Estimated by a model fitted to DFT

4H-SiC, substitutional Ga on the C site in the first coordination shell of Lu occupying one Si site by estimated HSE06 => binding energy at E_F = the conduction band's bottom -0.71 eV
polar orthorhombic HfO2, Cd on the Hf site next to a missing Hf atom by estimated HSE06 (remark: shallow levels aren't counted) => transition level for -3/-4 relative to the VBM 2.24 eV
monoclinic Ga2O3, In_Ga substitution next to a P_Ga substitution by estimated HSE06 => binding energy (positive if they attract) (between neutral defects) 0.14 eV